# Machine-learning estimates for materials that may not exist (not first-principles results)

* BaSr2Zn3P3F3 in P1, C-for-P substitution, at the chemical potential limit most favorable to the defect: ML-r2SCAN with HSE06 band edges (remark: further charges may be stable) formation energy with Fermi level in mid gap 2.49 eV
* LiBSe2 in I-42d, Li vacancy, in the growth that favours it most: ML-r2SCAN with HSE06 band edges (remark: further charges may be stable) formation energy with Fermi level in mid gap -0.29 eV
* MgSiAs2 in R3, As vacancy, in the growth that favours it most: ML-r2SCAN with HSE06 band edges (remark: further charges may be stable) formation energy with Fermi level in mid gap 2.57 eV
* wurtz-stannite Ag2CdSiS4, interstitial In: an ML model of the study of a defect (r2SCAN, against HSE06's band edges) (remark: further charges may be stable) defect's formation energy in mid-gap, under the growth that favours it 2.73 eV
* BeCdZn2S4 in I-42m, Zn on the Cd site, at the chemical potential limit most favorable to the defect: ML-r2SCAN with HSE06 band edges (remark: further charges may be stable) formation energy with Fermi level in mid gap -0.03 eV
* pyrochlore Cd2Ta2O7, interstitial Ag: an ML model of the study of a defect (r2SCAN, against HSE06's band edges) (remark: further charges may be stable) defect's formation energy in mid-gap, under the growth that favours it 2.39 eV
* Na7SrCeAl3F22 in I-4m2, F vacancy, in the growth that favours it most: ML-r2SCAN with HSE06 band edges (remark: further charges may be stable) formation energy with Fermi level in mid gap -0.99 eV
* Tl2SiO3 in P-1, vacant O site, at the chemical potential limit most favorable to the defect: ML-r2SCAN+rVV10 with HSE06 band edges (remark: further charges may be stable) formation energy with Fermi level in mid gap 1.50 eV